tantalum oxide nitride (TaON) (space group P21/c), H in an interstitial position (H(i)) by an ML model of the study of a defect (r2SCAN, against HSE06's band edges) (remark: further charges may be stable) -> defect formation energy at mid-gap under the most favorable growth conditions 0.73 eV
a-Al2O3 with a TlZr overlayer by ML-r2SCAN meta-GGA (remark: a learned potential made the glass) -> unrelaxed work of adhesion 0.85 J m⁻²
Pd14BiCo2BeSc2 (space group P4/mmm) by ML-r2SCAN meta-GGA -> estimated Eg 0.00 eV
Ti (space group P63/mmc), dilute Al solute by ML-r2SCAN meta-GGA -> ΔH_sol (elemental solute reference) -1.01 eV